Surrogate-model predictions for possibly hypothetical materials

Compound  Symmetry  Functional  Energy of the next conduction band above the lowest one [eV]
Ni$_2$(PO$_4$)Br  No. 15  ML-r2SCAN  0.04
bismuth indate  No. 62  ML-r2SCAN  0.25
C$_8$H$_4$Br$_3$ClBi$_8$  No. 12  ML-r²SCAN+rVV10  0.30
ZrSn$_2$Te$_4$  No. 55  ML-r²SCAN+rVV10  0.00